Estimates for ideal, clean interfaces

| compound | theory | remark | W_sep [J/m^2] |
|---|---|---|---|
| TiB2(10-12)/Mo2N(001) interface | ML-estimated r²SCAN+rVV10 | - | 4.56 |
| Ti5Si3(10-10)/HoTl(110) interface | ML-estimated r²SCAN+rVV10 | - | 2.97 |
| HfO2(010) [Pbca]/RbI(110) interface | ML-estimated r²SCAN+rVV10 | - | 0.53 |
| Fm-3m Co2FeSi(110) on Fd-3m Lu2Ti2O7(110) | ML-estimated r²SCAN+rVV10 | this method failed a lab check: work of separation | 1.37 |
| Bi(01-15)/cubic GaN(110) interface | ML-estimated r²SCAN+rVV10 | this method failed a lab check: work of separation | 0.71 |
| Y(0001) coating on rock salt-structured BaO(110) | ML-estimated r²SCAN+rVV10 | this method failed a lab check: a work of adhesion's change between two substrates | 1.5 |
| Cr3C(001)/YGe(001) interface | ML-estimated r²SCAN+rVV10 | - | 3.35 |
| PdAs2(100)/LaAsTe(101) interface | ML-estimated r²SCAN+rVV10 | this method failed a lab check: work of separation | 0.83 |